These calculated values have been blurred a little, so none is exact.

Going by approximate DFT-r2SCAN, the unrelaxed W$_{sep}$ for an AlCa/amorphous zirconia gate stack (remark: a learned potential made the glass) should be 2.82 J/m2.
The approximate DFT-HSE06 value of the energy of segregation to the interface from within GaAs for substitutional Zn on the Al or Ga site at the Al$_{0.25}$Ga$_{0.75}$As/GaAs(001) heterointerface (1.56×10¹⁴ cm⁻²) is about 0.0 eV.
Within the approximate DFT-r2SCAN approximation, the diffusion activation energy Q for Zn migration by the vacancy mechanism in Ir (Fm-3m, fcc, on Ir's site, paired with a vacancy of Ir) takes the value 3.9 eV.
The approximate DFT-HSE06 value of the band offset shift (In$_{0.5}$Al$_{0.5}$P − In$_{0.5}$Ga$_{0.5}$P) for oxygen substituted for phosphorus at the interface of In$_{0.5}$Al$_{0.5}$P grown on In$_{0.5}$Ga$_{0.5}$P(001) (1.55×10¹⁴ cm⁻²) is 0.00 eV.
Based on approximate DFT-HSE06, the E$_b$ for neutral defects (positive if bound) for a vacancy on the aluminum sublattice neighboring a carbon substitutional on nitrogen in wurtzite aluminum nitride (P6$_3$mc, hexagonal) (remark: C_N–v_Al(0) can rearrange into a lower defect; C_N–v_Al can rearrange into a lower defect; v_Al can rearrange into a lower defect) is estimated at 2.4 eV.
In this work, the 3D migration energy E$_m$ (upper bound) for vacancy-assisted diffusion of substitutional carbon on oxygen sites in rhombohedral lithium tantalate (R3c, rhombohedral, neutral) (remark: The lowest form's or the saddle's largest moves, in the smaller cell and then in HSE06, add up to over 0.8 Å, so HSE06's value is less sure) at the approximate DFT-r2SCAN level is 2.2 eV.
In approximate r2SCAN+rVV10 with HSE06 band edges, the E$_c$(LaSeF) - E$_c$(GeSb$_2$Te$_4$) associated with the P6$_3$/mmc lanthanum fluoride selenide (0001)/R-3m GST124(0001) heterojunction is about 2.53 eV.
Based on approximate DFT-r2SCAN, the dopant segregation energy (interface minus Si bulk) for Ga substituting for Ge or Si at the Si/Si$_{0.75}$Ge$_{0.25}$(001) interface (0.83×10¹⁴ cm⁻²) (remark: the alloy is an ordered stand-in) is estimated at about -0.1 eV.
Next is a (11-22) grain boundary in Ru with C in hole 2 and C in hole 3, where approximate r2SCAN (VASP, on a learned potential's structure, grain ang: 14, mesh ang: 32, relaxed ang: 10) puts the energy of segregation per defect at -0.88 eV.
Evaluating the migration barrier in all three dimensions for vacancy-assisted diffusion of substitutional germanium on silicon sites in fluorite-type cobalt disilicide (Fm-3m, cubic) with approximate DFT-r2SCAN gives about 1.81 eV.
Evaluating the dopant segregation energy (interface minus Si bulk) for gallium substituted for germanium or silicon at the interface of Ge grown on Si(110) (1.59×10¹⁴ cm⁻²) with approximate DFT-HSE06 gives -0.50 eV.
Note on the Sb-doped a-Ti$_{0.50}$Si$_{0.50}$/Si contact (sample 15, dopant on Si site 4 in plane 3, with 4 Si neighbors): energy change on segregation from the bulk with approximate HSE06+SOC is about -0.67 eV.
We report the approximate DFT-HSE06 E$_b$ for Fermi level in the middle of the gap (positive if bound) for a hydrogen interstitial neighboring a lithium substitutional on zinc in monoclinic InGaZnO$_4$ (IGZO) (P2/m, monoclinic, chemically ordered alloy) as about 0.99 eV.
Modelling Zr on Al's site next to interstitial H in wurtzite AlN (P63mc) with approximate DFT-HSE06, one finds that the trap level E$_t$ − E$_v$ (0/-1) is about 5.3 eV.
Property: energy of segregation to the interface from within GaAs; system: the GaAs/Ge(001) interface containing Cu interstitials (0.78×10¹⁴ cm⁻²) (remark: another sort of site lies lower); approximate DFT-r2SCAN value: about -0.36 eV.
Approximate DFT-r2SCAN | InNb on amorphous SiO2 (remark: a learned potential made the glass) | unrelaxed W$_{sep}$ | about 0.3 J/m2
System: PtTeS on WSe2 (remark: unreliable, as it has next to no gap; this method failed a lab check: barrier for holes); functional: approximate r2SCAN+rVV10 with HSE06 band edges; E$_v$(WSe$_2$) - E$_v$(PtTeS): about 0.97 eV.
The value we adopt for the approximate r2SCAN+rVV10 work of separation W$_{sep}$ of a F-43m cadmium selenide (110)/R-3m KPrTe$_2$(10-11) stack is 0.1 J/m2.
